* amorphous Hf97Zr3 oxynitride with 35% N: ML-r2SCAN with HSE06's shift (remark: a learned potential made the glass; this method failed a lab check) estimated Tauc gap 3.50 eV
* hafnium scandium oxide glass (Hf0.63Sc0.37O1.815): ML-r2SCAN with HSE06's shift (remark: a learned potential made the glass; this method failed a lab check) estimated Tauc gap 5.44 eV